ML-DFT-r2SCAN gives Ra3In12Se21S [Pnma] a static dielectric constant ε0 of 15.2.